crystal & functional & remark & work of separation [J/m2] \\
\hline
La2BiO2(103) deposited on Si3Ge(210) [diamond structure (310)] & ML-r2SCAN+rVV10 & this method failed a lab check & 1.41 \\
P4/mbm Ta3B2(100) on P42/nmc HfO2(100), fit 2 & ML-r2SCAN+rVV10 & this method failed a lab check & 2.62 \\
B13C2(01-12) deposited on InTe(100) & ML-r2SCAN+rVV10 & this method failed a lab check & 1.83 \\
Au(110) deposited on As2Te3(201) & ML-r2SCAN+rVV10 & this method failed a lab check & 0.98 \\
Ti5Si3(0001) deposited on SrTl(111) & ML-r2SCAN+rVV10 & this method failed a lab check & 2.14 \\
MoSi2(101) deposited on BaNb2O6(010) & ML-r2SCAN+rVV10 & this method failed a lab check & 0.99 \\
RbDyS2(10-11) deposited on HfN(100) & ML-r2SCAN+rVV10 & this method failed a lab check & 0.68 \\
ScS(100) deposited on V8N(100) & ML-r2SCAN+rVV10 & this method failed a lab check & 2.65 \\
XeF2(110) deposited on CsICl2(12-32) & ML-r2SCAN+rVV10 & this method failed a lab check & 0.19 \\
C2/m AlWO4(20-1) on Fm-3m Li2O(111) & ML-r2SCAN+rVV10 & this method failed a lab check & 0.58 \\
I4/mmm In(110) on Pa-3 PtP2(100) & ML-r2SCAN+rVV10 & this method failed a lab check & 1.64 \\
IrO2(100) deposited on SnO2(100) & ML-r2SCAN+rVV10 & this method failed a lab check & 3.30 \\
TmTl(111) deposited on CrB4(001), fit 3 & ML-r2SCAN+rVV10 & this method failed a lab check & 3.12 \\
NiMnSb(100) deposited on CaZrO3(001) & ML-r2SCAN+rVV10 & this method failed a lab check & 1.57 \\
LiF(100) deposited on TiSi2(010) (Fddd) & ML-r2SCAN+rVV10 & this method failed a lab check & 0.45 \\
KNiF3(100) deposited on Ba2HfS4(001) & ML-r2SCAN+rVV10 & this method failed a lab check & 1.24 \\
I4/mcm Ba3TiS5(001) on Cc Ga2Se3(010) & ML-r2SCAN+rVV10 & this method failed a lab check & 0.78 \\
Ta2Te3(20-1) deposited on YSF(0001), fit 2 & ML-r2SCAN+rVV10 & this method failed a lab check & 0.24 \\
HgCdTe2(001) [zincblende (100)] deposited on In2Si2O7(010), fit 3 & ML-r2SCAN+rVV10 & this method failed a lab check & 0.76 \\
LaOS(201) deposited on Cu2GeSe3(010) & ML-r2SCAN+rVV10 & this method failed a lab check & 0.87 \\
Im-3m Li(110) on Pm-3m CsHgF3(100) & ML-r2SCAN+rVV10 & this method failed a lab check & 4.14 \\
PdSb2(110) deposited on Lu2WO6(001) & ML-r2SCAN+rVV10 & this method failed a lab check & 0.89 \\
monoclinic Ga2O3(100) deposited on monoclinic Ga2O3(100), fit 2 & ML-r2SCAN+rVV10 & this method failed a lab check & 1.78 \\
MgSc2S4(100) deposited on Ba2Bi2O5(10-1) & ML-r2SCAN+rVV10 & this method failed a lab check & 1.07 \\